Output of a DFT surrogate for materials that may not exist (not simulated directly)

We ran ML-r²SCAN on CaRh3C (space group Pm-3m) and found that its average linear thermal expansion coefficient at 300 K is 9.3 ppm/K.
When Mn1 O4 Sn1 (space group P21/c, #14) is calculated with ML-r2SCAN+rVV10, the electron effective mass m* is 0.94 m₀.
When AgMg(110) bonded to NaF(110) (rock salt structure) is calculated with ML-r2SCAN+rVV10 (remark: this method failed a lab check), the separation work is 0.74 J m-2.
When amorphous As25Ge26Si40Te9 is calculated with ML-HSE (remark: a learned potential made the glass), the estimated gap without tail states is 1.67 eV.
When Cl1 N1 O4 S1 (space group P21/c, #14) is calculated with ML-r²SCAN, the static dielectric constant ε_0 is 5.63.
We ran ML-r2SCAN+rVV10 on a-HfO2–ZrO2–BaO (58 mol% HfO2, 26 mol% ZrO2, 16 mol% BaO) (remark: a learned potential made the glass) and found that its Young's modulus (Y) is 113 GPa.
We ran ML-r2SCAN with HSE06 band edges on Pd2Si/c-BN(001) (remark: this method failed a lab check) and found that its Schottky barrier height for electrons is 3.27 eV.
When amorphous In56As24Zn20 oxide is calculated with ML-r2SCAN+rVV10 (remark: a learned potential made the glass), the formation energy per atom (E_form) is -1.75 eV atom⁻¹.
We ran ML-r2SCAN+rVV10 with HSE06 band edges on the ML ZrSe2/Nb(110) interface (remark: this method failed a lab check) and found that its Schottky barrier height for electrons is 0.35 eV.
We ran ML-r²SCAN on amorphous Al47Sr32Ni21 oxide (remark: a learned potential made the glass) and found that its static relative permittivity is 10.4.
When monolayer BiOI on As(0001) is calculated with ML-r2SCAN+rVV10, the work of adhesion W_adh for rigid separation is 0.23 J m-2.
When In0.3125Ga0.6875Sb/MgS0.1875Se0.3125Te0.5 on In0.375Al0.625Sb(001) is calculated with ML-HSE06 + spin-orbit coupling (remark: this method failed a lab check), the VBM of In0.3125Ga0.6875Sb relative to MgS0.1875Se0.3125Te0.5 is 1.65 eV.